Values estimated by a neural network for materials that may not exist:

Q: What does ML-r²SCAN+rVV10 give for the (102) face of CeNbHg3Se3F8 [P21/c, monoclinic] (from the bulk band edges)?
A: The VBM depth below vacuum is 4.96 eV.

Task: estimate the ML-r²SCAN with HSE06's shift result for amorphous gallium tantalum oxide (Ta/(Ga+Ta) = 0.36) (remark: a learned potential made the glass; this method failed a lab check).
Answer: estimated optical band gap (Tauc) 4.73 eV

Task: estimate the ML-r²SCAN result for ScZr2RhO [P4/mmm].
Answer: shear elastic modulus 67 GPa

Q: What does ML-r²SCAN give for Na2MgS2 [Ibam, orthorhombic]?
A: The clamped-ion permittivity ε∞ computed with the r2SCAN functional is 3.46.

Task: estimate the ML-r²SCAN result for Nb24VMo7Ru16 [P3m1, trigonal].
Answer: estimated band-gap energy 0.00 eV

Q: What does ML-r²SCAN+rVV10 with HSE06 band edges give for the IrTe2–monolayer BiOBr interface (remark: this method failed a lab check)?
A: The electron barrier height is 0.17 eV.

Q: What does ML-HSE06 give for lithium substituting for cadmium in CdInPSe [R3m, rhombohedral] (remark: further charges may be stable)?
A: The (0/1-) thermodynamic transition level above the valence band edge is 0.09 eV.

Task: estimate the ML-r²SCAN+rVV10 result for the (0001) face of AlSn2Bi [R3m, rhombohedral].
Answer: work function φ 4.32 eV

Task: estimate the ML-r²SCAN+rVV10 result for the AuAl2(111)–monolayer PbI2 interface.
Answer: unrelaxed separation energy per unit area 0.26 J/m2

Task: estimate the ML-r²SCAN result for the a-SiO2/a-HfO2 heterostructure with a ternary oxide interlayer of 75 cation% Li and 25 cation% Pr (remark: a learned potential made the glass; this method failed a lab check; the HfO2 is largely crystalline).
Answer: ΔVt -0.809 V

Task: estimate the ML-r²SCAN result for Sr5Ge3F [I4/mcm, tetragonal].
Answer: K0 37.5 GPa

Q: What does ML-r²SCAN+rVV10 with HSE06 band edges give for Pt3Sn(111) deposited on scheelite-structured LiYF4(112)?
A: The electron barrier height is 4.71 eV.